{"formula": "amorphous In0.86Sn0.09Ga0.05O1.55", "xc": "ML-r2SCAN+rVV10", "remark": "a learned potential made the glass", "mass density [g/cc]": 6.81}
{"formula": "VCr3", "sg": "Immm, no. 71", "xc": "ML-DFT (r2SCAN)", "bulk modulus B [GPa]": 109}
{"formula": "SrMg6In4", "sg": "P-6m2, no. 187", "xc": "ML-DFT (PBEsol)", "shear modulus [GPa]": 19.3}
{"formula": "monolayer α-In2Se3 (tetrahedral In down) on Mo(110)", "xc": "ML-r2SCAN+rVV10 with HSE06 band edges", "remark": "this method failed a lab check", "Schottky barrier height for electrons [eV]": 0.50}
{"formula": "CeRh2O5", "sg": "Pnma, no. 62", "xc": "ML-hybrid DFT (HSE06)", "predicted electronic band gap [eV]": 1.90}
{"formula": "amorphous Sn0.35La0.3Zn0.25Mg0.1O1.5", "xc": "ML-DFT (r2SCAN)", "remark": "a learned potential made the glass", "static dielectric constant ε_0": 17.4}
{"formula": "Pa2Br2OF14", "sg": "Cmm2, no. 35", "xc": "ML-r2SCAN+rVV10", "electron effective mass m* [m_0]": 19.4}
{"formula": "Ta2MoRh", "sg": "Fm-3m", "case": "(311) surface", "xc": "ML-DFT (r2SCAN)", "E_ads of NH3 (r2SCAN) [eV]": -1.22}
{"formula": "amorphous La0.7Y0.3O2/4H-SiC heterojunction", "xc": "ML-r2SCAN with hybrid band edges", "remark": "a learned potential made the glass; this method failed a lab check", "CBO (La0.7Y0.3O2 − 4H-SiC) [eV]": 0.27}
{"formula": "Zr3Te2S4", "sg": "P-3m1, no. 164", "xc": "ML-r2SCAN+rVV10", "ΔH_f [eV/atom]": -1.53}
{"formula": "Re on 6H-SiC(0001)", "xc": "ML-r2SCAN with HSE06 band edges", "remark": "this method failed a lab check", "Schottky barrier height for electrons [eV]": 1.26}
{"formula": "ErCd2", "sg": "P6/mmm, no. 191", "xc": "ML-DFT (r2SCAN)", "shear modulus [GPa]": 36.8}
{"formula": "(101) C11H11CdNO5 surface", "sg": "P-1, no. 2", "xc": "an ML model of the study of adsorption in HSE06 (starting from r2SCAN's structures)", "E_ads of OH (HSE06) [eV]": 1.84}
{"formula": "Ca16ZnIn3Ni12", "sg": "Pna21, no. 33", "xc": "ML-DFT (r2SCAN)", "ω_p [eV]": 1.91}
{"formula": "CoTe", "sg": "P4/nmm", "case": "(001) surface", "xc": "ML-r2SCAN+rVV10", "surface formation energy [J/m²]": 0.21}
{"formula": "InAsP (P fraction 0.125)/MgSeTe (Te fraction 0.1875) interface, (001) orientation, at the in-plane lattice constant of InAs0.625P0.375", "xc": "ML-HSE06+SOC", "remark": "this method failed a lab check", "CBO (MgSe0.8125Te0.1875 − InAs0.875P0.125) [eV]": 1.28}
{"formula": "Y5O4F7", "sg": "Aea2, no. 41", "xc": "ML-DFT (r2SCAN)", "remark": "without LO-TO splitting", "highest optical phonon frequency at Γ [cm⁻¹]": 605}
{"formula": "CaCoHf2C4", "sg": "Cmcm", "xc": "ML-hybrid DFT (HSE06)", "predicted electronic band gap [eV]": 0.00}
{"formula": "a-P–Si–B–O (14.8 at.% P, 13.5 at.% Si, 3.1 at.% B and 68.6 at.% O)", "xc": "ML-DFT (r2SCAN)", "remark": "a learned potential made the glass", "static dielectric constant ε_0": 4.33}
{"formula": "Ag(100)–1L-WSSe (Se side down) interface", "xc": "ML-r2SCAN+rVV10", "work of separation without relaxation [J/m²]": 0.66}
{"formula": "AgSnP2Se6", "sg": "C2", "xc": "ML-r2SCAN+rVV10", "ω_p [eV]": 1.66}
{"formula": "SrHfO3/KTaO3 interface, (001) orientation, at the in-plane lattice constant of SrHf0.75Sn0.25O3", "xc": "an ML model of a dielectric-dependent hybrid+SOC", "remark": "this method failed a lab check", "VBO (SrHfO3 − KTaO3) [eV]": -0.49}
{"formula": "amorphous Al0.89Ge0.11O1.555", "xc": "ML-r2SCAN+rVV10", "remark": "a learned potential made the glass", "elastic modulus [GPa]": 157}
{"formula": "La2SiO5(−101) with a CoAl(110) overlayer", "xc": "ML-r2SCAN+rVV10", "remark": "this method failed a lab check", "interfacial cleavage energy [J/m²]": 1.09}